Task: estimate the ML-r2SCAN meta-GGA result for HoTaN2 (Pnma).
Answer: shear modulus 157 GPa

Q: What does ML-r2SCAN meta-GGA give for ScAs5 (P6/mmm)?
A: The shear modulus is 32.4 GPa.

Task: estimate the ML-r2SCAN meta-GGA result for Hf3N3Y (R3m).
Answer: shear modulus 126 GPa

Q: What does ML-r2SCAN meta-GGA give for CoHfN2 (Imm2)?
A: The shear modulus is 91 GPa.